Machine-learning estimates for real and hypothetical materials (not calculations).

[ML-r2SCAN+rVV10] P-4m2 AlInAs2(112) [zincblende (110)]/P3_121 Te(10-10) (remark: this method failed a lab check): W_sep = 0.48 J/m^2
[ML-r2SCAN] tetragonal Ca9Ti2Ir4PdPt8 (I4/mmm): estimated E_gap = 0.00 eV
[ML-r2SCAN+rVV10] C5H9N5S (P21/c), (011) surface: ionisation energy = 5.58 eV
[ML-r2SCAN with HSE06 band edges] Ba2ZrO4 (I4/mmm), Y on Ba's site, in the growth that favours it most (remark: further charges may be stable): ΔH_f (E_F = E_VBM + E_g/2) = -0.14 eV
[ML-r2SCAN+rVV10] melt-quenched amorphous SiYAlOxNy (Si:Y:Al = 74:17:9, O:N = 40:60) (remark: a learned potential made the glass): density = 3.37 g/cc
[ML-r2SCAN+D4] monoclinic scandium(III) telluride (Sc2Te3) (C2/m): shear modulus G = 27.0 GPa
[ML-r2SCAN on a learned potential's paths] C10H12N2O10S2Zn (P21/c), N migration by the interstitial mechanism, charge: 2, path: the easiest: migration barrier = 0.73 eV
[ML-r2SCAN+rVV10] P6_3/mmc Sc2O2S(0001)/P4/mmm CoPt(001) (remark: this method failed a lab check): W_sep = 1.66 J/m^2
[ML-r2SCAN+rVV10] orthorhombic Ba3AgSn3 (Fmmm): shear modulus G = 20.2 GPa
[ML-r2SCAN] monoclinic barium amide (Ba(NH2)2) (P2_1/c): estimated E_gap = 2.92 eV
[ML-HSE06] BaSr2O3 (Immm), (010) surface, from the bulk band edges: ionisation energy = 4.14 eV
[ML-r2SCAN] rhombohedral Sr3V2Zn3SO10 (R-3m), at 300 K: isotopically pure κ_ph = 1.24 W m⁻¹ K⁻¹
[ML-r2SCAN+rVV10] Pm-3m PaIr3(100) on Cmcm CaPtO3(010) (remark: this method failed a lab check): W_sep = 4.46 J/m^2
[ML-r2SCAN+U] cubic Ba3Fe4O12 (Im-3m): plasma frequency ω_p = 2.70 eV
[ML-r2SCAN] cubic silver (Ag) (Fm-3m), dilute Zr impurity: dissolution energy from the elemental solute = 0.39 eV
[ML-PBEsol] (10-13) trigonal MnFeSi surface (P3m1): vacuum work function = 4.71 eV